## Cu2Gd2O7Sc (Cc, monoclinic)
ML-HSE06 results
high-frequency dielectric constant: 6.21

## HgO4W (C2, monoclinic)
ML-r2SCANh results
high-frequency dielectric constant: 4.64

## FeLaO6SnSr (Pc, monoclinic)
ML-r2SCAN+U and HSE06 results
high-frequency dielectric constant: 4.44

## S7Sn2Zn3 (Cmc21, orthorhombic)
ML-HSE06 results
high-frequency dielectric constant: 6.39

## Be6Al2Zn2SiTe9 (P-1)
ML-HSE06, on the structure from HSEsol results
HSE06 electronic dielectric constant: 7.37

## K2Sn2Mo7Se10O7 (Pnnm)
ML-r2SCAN and r2SCAN+rVV10 results
high-frequency dielectric constant: 8.3

## F7GaPb (P21/c, monoclinic)
ML-r2SCAN results
ion-clamped dielectric constant (r²SCAN): 2.72

## GeO8Te2 (P2, monoclinic)
ML-r2SCAN results
ion-clamped dielectric constant (r²SCAN): 3.84

## B6Cs9RbSe7 (C2/c, monoclinic)
ML-r2SCAN results
ion-clamped dielectric constant (r²SCAN): 3.35

## C10H17NO (P-1, triclinic)
ML-r2SCAN results
high-frequency dielectric constant: 2.54

## HgZnSe2 (Pmc21)
ML-HSE06 results
high-frequency dielectric constant: 7.53

## Ca6SSe3Te2 (P-3m1, trigonal)
ML-r2SCAN and r2SCAN+rVV10 results
high-frequency dielectric constant: 5.34